# ML estimates for possibly hypothetical materials

## WO(SeO$_4$) (P$\bar{1}$), 300 K
ML-DFT-r2SCAN results
median heat-carrier speed: 2.5 km s⁻¹

## VRuSb (F$\bar{4}$3m)
ML-DFT-r2SCAN results
longitudinal piezoelectric e constant maximised over direction: 2.8 C/m²

## Y8Cu7ZnO20 (P1)
ML-DFT-HSE06 results
estimated E$_g$^dir: 3.3 eV

## Tl$_8$In$_6$O$_{11}$ (Cm)
ML-HSE06+D3 results
average volume per atom: 18 Å^3/atom